Estimates for ideal, clean interfaces

Calculations on Pmmn TaNi3(001) on R-3c Ti2O3(0001) with surrogate r2SCAN+rVV10 yield an interface separation energy of 2.65 J m-2.

Calculations on the monoclinic tantalum ditelluride (20-1)/monoclinic vanadium pentoxide (001) interface with surrogate r2SCAN+rVV10 (remark: this method failed a lab check: work of separation) yield an interface separation energy of 0.37 J m-2.

Calculations on the rhombohedral yttrium oxyfluoride (01-12)/orthorhombic yttrium fluoride (101) interface with surrogate r2SCAN+rVV10 yield an interface separation energy of 1.2 J m-2.

With surrogate r2SCAN+rVV10, we obtain for P63/mmc SrCuAs(0001) on Fm-3m Xe(111) an interface separation energy of 0.25 J m-2.

Calculations on Fm-3m SrCl2(110) on Fd-3m Lu2Ti2O7(100) with surrogate r2SCAN+rVV10 yield an interface separation energy of 0.9 J m-2.

With surrogate r2SCAN+rVV10, we obtain for the cubic trivanadium silicide (110)/cubic Sc3InN(100) interface an interface separation energy of 3.53 J m-2.

With surrogate r2SCAN+rVV10, we obtain for the cubic iridium(110)/hexagonal nickel nitride (10-11) interface an interface separation energy of 4.97 J m-2.

Calculations on the cubic nickel monoaluminide (110)/rhombohedral nickel bromide (0001) interface with surrogate r2SCAN+rVV10 (remark: this method failed a lab check: work of separation) yield an interface separation energy of 0.31 J m-2.

With surrogate r2SCAN+rVV10, we obtain for the fcc silver(110)/orthorhombic YGe(001) interface an interface separation energy of 1.96 J m-2.

Calculations on the cubic gallium arsenide (110)/half-Heusler ThNiSn(110) interface with surrogate r2SCAN+rVV10 yield an interface separation energy of 1.58 J m-2.

Calculations on the hexagonal titanium monoselenide (10-10)/tetragonal CuAu(110) interface with surrogate r2SCAN+rVV10 yield an interface separation energy of 1.4 J m-2.

With surrogate r2SCAN+rVV10, we obtain for the cubic LaZn(111)/trigonal titanium ditelluride (0001) interface an interface separation energy of 1.4 J m-2.